formula & symmetry & system & method & phonon thermal conductivity of the isotopically pure crystal [W/m·K] \\
\hline
CuTlBrCl3 & #1 & at 300 K & ML-r²SCAN+rVV10 & 0.55 \\